Approximate values from a learned model for possibly hypothetical materials:

## Ba2CrSnO6 (I4/mmm)
ML-r2SCAN+U results
m_h: 4.1 m₀